Estimates, from a fitted model

For each compound: ML-estimated average volume per atom [Å³]; ML-estimated nanoindentation hardness [GPa]; ML-estimated thermal conductivity [W m⁻¹ K⁻¹]; ML-estimated formation enthalpy [eV/atom]
Si9P2H21N5O11: 11.27 2.50 2.49 -1.29
KMg7Si3O12F3: 10.90 8.4 4.02 -3.28
KCsS: 35.8 0.59 0.90 -1.32
Te4SbGa2F7: 21.2 2.06 1.20 -1.74
Ce4InNi4: 21.5 3.33 3.24 -0.43
Bi2RuNCl14: 27.3 0.85 0.66 -0.60
Na6S2LaO8F: 13.79 2.49 1.17 -2.32
H2O9RbSe2Tm: 14.23 2.23 1.41 -1.67
BeCoSi2P4: 16.22 10.2 15.2 -0.40
triclinic Pb2O3F6 (P-1): 14.74 1.83 1.56 -1.42
AlEuO12Rb2Si4: 15.26 8.4 2.91 -3.13
CuN4H6O6: 9.96 1.39 1.84 -0.36
Ba2Si2FeSO10: 13.96 4.55 1.90 -2.75
P2Pt5: 14.93 4.28 11.3 -0.41
AgH8C4TeClO: 12.16 1.18 0.91 -0.18
Rb3Sm3P4S16: 25.8 2.12 0.95 -1.29
Eu2SiSe4: 27.5 2.08 1.11 -1.61
monoclinic Y4AlGeNO8 (P21/c): 13.79 9.5 2.81 -3.28
Pt3C7S2O7: 17.68 3.23 4.14 -0.58
orthorhombic K2TiAu (Cmcm): 36.4 0.73 8.7 -0.10
MnCu2Pb8F24: 14.69 1.76 0.89 -2.34
NiTa2MoO7: 11.35 10.2 2.97 -2.46
NbCoAs: 13.89 7.9 6.6 -0.58
NdAlSb2: 26.8 3.39 13.9 -0.79